Surrogate-model predictions

{"formula": "In(101)/polar orthorhombic hafnia-structured ZrO₂(110)", "xc": "estimated r²SCAN+rVV10", "remark": "this method failed a lab check: a work of adhesion's change between two substrates", "interfacial cleavage energy [J/m²]": 0.82}
{"formula": "ErMg(110) [Pm3̄m]/HfPdSn(100) [F4̄3m] junction", "xc": "estimated r²SCAN+rVV10", "remark": "this method failed a lab check: work of separation", "work of separation (WoS) [J/m²]": 2.48}
{"formula": "Ti₂AlN(0001) [P6₃/mmc]/Cs₂TeBr₆(111) [Fm3̄m] junction", "xc": "estimated r²SCAN+rVV10", "remark": "this method failed a lab check: work of separation", "work of separation (WoS) [J/m²]": 1.76}
{"formula": "P-3m1 AgScSe2(10-12) on Pmc21 AlGaN2(100) [wurtzite (11-20)]", "xc": "estimated r²SCAN+rVV10", "work of separation (WoS) [J/m²]": 1.19}
{"formula": "Mg₂Si(110) [Fm3̄m]/ZnO(101̄0) [P6₃mc] junction", "xc": "estimated r²SCAN+rVV10", "work of separation (WoS) [J/m²]": 1.52}
{"formula": "Al(111) [Fm3̄m]/MgGeAs₂(110) [I4̄2d] junction", "xc": "estimated r²SCAN+rVV10", "remark": "this method failed a lab check: work of separation", "work of separation (WoS) [J/m²]": 0.99}
{"formula": "ZnTiO₃(0001) [R3̄]/In₂Ge₂O₇(010) [C2/m] junction", "xc": "estimated r²SCAN+rVV10", "work of separation (WoS) [J/m²]": 1.83}
{"formula": "GeS(100) [Pnma]/ZnAs(001) [Pbca] junction", "xc": "estimated r²SCAN+rVV10", "work of separation (WoS) [J/m²]": 0.4}
{"formula": "NiSb(101̄1) [P6₃/mmc]/Bi₂O₂Se(103) [I4/mmm] junction", "xc": "estimated r²SCAN+rVV10", "remark": "this method failed a lab check: work of separation", "work of separation (WoS) [J/m²]": 1.28}
{"formula": "CeO₂(110) [Fm3̄m]/CaCN₂(112̄0) [R3̄m] junction", "xc": "estimated r²SCAN+rVV10", "work of separation (WoS) [J/m²]": 1}
{"formula": "VB(111) [Cmcm]/As₂Se₃(010) [P2₁/c] junction", "xc": "estimated r²SCAN+rVV10", "remark": "this method failed a lab check: work of separation", "work of separation (WoS) [J/m²]": 1.8}
{"formula": "Ba₂CaWO₆(101) [I4/m]/B₆P(0001) [R3̄m] junction", "xc": "estimated r²SCAN+rVV10", "work of separation (WoS) [J/m²]": 2.4}
{"formula": "LaCd(110) [Pm3̄m]/Ta(110) [Im3̄m] junction", "xc": "estimated r²SCAN+rVV10", "work of separation (WoS) [J/m²]": 2.66}
{"formula": "Fm-3m NiSi2(110) on F-43m CdTe(110)", "xc": "estimated r²SCAN+rVV10", "remark": "this method failed a lab check: work of separation", "work of separation (WoS) [J/m²]": 0.58}
{"formula": "Cu₃NbSe₄(110) [P4̄3m]/PrScO₃(001) [Pnma] junction", "xc": "estimated r²SCAN+rVV10", "work of separation (WoS) [J/m²]": 1.07}
{"formula": "ZrRu(100) [Pm3̄m]/Bi₂MgO₆(100) [P4₂/mnm] junction", "xc": "estimated r²SCAN+rVV10", "remark": "this method failed a lab check: work of separation", "work of separation (WoS) [J/m²]": 7.02}
{"formula": "FeNi₃(111) [Pm3̄m]/Si(111) [Fd3̄m] junction", "xc": "estimated r²SCAN+rVV10", "remark": "this method failed a lab check: work of separation", "work of separation (WoS) [J/m²]": 3.52}
{"formula": "V(110) [Im3̄m]/WSi₂(001) [I4/mmm] junction", "xc": "estimated r²SCAN+rVV10", "work of separation (WoS) [J/m²]": 4.8}
{"formula": "Pm-3m TmAu(100) on P-1 HfZrO4(101) [baddeleyite (-101)]", "xc": "estimated r²SCAN+rVV10", "remark": "this method failed a lab check: work of separation", "work of separation (WoS) [J/m²]": 2.25}
{"formula": "Im-3m Mo(110) on P63/mmc Nb4AlC3(0001)", "xc": "estimated r²SCAN+rVV10", "work of separation (WoS) [J/m²]": 5.04}
{"formula": "BaNb₇O₉(001) [P4/mmm]/LaOF(001) [P4/nmm] junction", "xc": "estimated r²SCAN+rVV10", "remark": "this method failed a lab check: work of separation", "work of separation (WoS) [J/m²]": 1.46}
{"formula": "PrScO₃(100) [Pnma]/BaTiO₃(110) [P4mm] junction", "xc": "estimated r²SCAN+rVV10", "work of separation (WoS) [J/m²]": 2.79}
{"formula": "CoGa₃(111) [P4₂/mnm]/Au(110) [Fm3̄m] junction", "xc": "estimated r²SCAN+rVV10", "work of separation (WoS) [J/m²]": 2.37}
{"formula": "Ca(100) [Fm3̄m]/Nb₂GaC(0001) [P6₃/mmc] junction", "xc": "estimated r²SCAN+rVV10", "work of separation (WoS) [J/m²]": 2.13}